Machine-learning estimates, not calculations

crystal & method & remark & W$_{sep}$ [J/m²] \\
\hline
GeO$_2$(10-10) [P3$_1$21]/CdP$_2$(110) [Pna2$_1$] & estimated r2SCAN+rVV10 & - & 1.46 \\
CoSn(20-21) [P6/mmm]/TiSi(210) [Pnma] & estimated r2SCAN+rVV10 & - & 2.57 \\
Pm-3m LiTl(110) on Pm-3m CsBr(110) & estimated r2SCAN+rVV10 & this method failed a lab check: work of separation & 0.4 \\
TbZn(111) [Pm-3m]/LaS(100) [Fm-3m] & estimated r2SCAN+rVV10 & - & 1.56 \\
Au$_2$O$_3$(110) [Fdd2]/InGaAs$_2$(112) [P-4m2] [zincblende (110)] & estimated r2SCAN+rVV10 & - & 2.69 \\
W(100) [Im-3m]/LaPd$_3$(110) [Pm-3m] & estimated r2SCAN+rVV10 & - & 4.25 \\
ThSiO$_4$(110) [I4$_1$/amd]/LaP(100) [Fm-3m] & estimated r2SCAN+rVV10 & - & 0.76 \\
MgAu(110) [Pm-3m]/CaAg(001) [Cmcm] & estimated r2SCAN+rVV10 & - & 1.66 \\